These calculated values have been blurred a little, so none is exact

When substitutional Na on the Mg sublattice beside substitutional N on the O sublattice in rock-salt MgO is calculated with approximate HSE06, the energy of the -1/-2 transition above the valence band top is 4.26 eV.

When the nearest-neighbour pair of substitutional F on the S site and F at a site normally held by S in bulk 2H-MoS2 is calculated with approximate HSE06, the +1/0 level relative to the VBM is 0.5 eV.

When a complex of a Ga atom occupying an Al site and Ge replacing an Al atom in α-Al2O3 is calculated with approximate HSE06, the binding energy evaluated at mid-gap is -0.11 eV.

We ran approximate HSE06 on a Ca atom occupying a Ga site next to a Li_i interstitial in wurtzite GaN (P63mc) and found that its defect-pair binding energy for Ca_Ga(-1) + Li_i(+1) → Ca_Ga–Li_i(0) is 0.47 eV.

When C substituting for O directly beside a vacant O site in HfZrO4 (Pc) (an ordered alloy) is calculated with approximate HSE06 (remark: the host may rearrange around C_O(+4)), the binding energy (positive if they attract) (Fermi level at mid-gap) is 0.72 eV.

We ran approximate HSE06 on the Ga interstitial carrying total charge +3 in AlN (wurtzite) and found that its diffusion barrier (within the (0 0 1) plane) is 2.09 eV.

When Sn on Hf's site next to W on Hf's site in monoclinic HfO2 is calculated with approximate HSE06, the binding energy at E_F = mid-gap is 0.21 eV.

When Cl substituting for Te next to Cl at a Te site in zinc-blende CdTe is calculated with approximate HSE06, the charge-conserving binding energy for Cl_Te(+1) + Cl_Te(+1) → Cl_Te–Cl_Te(+2) is -0.3 eV.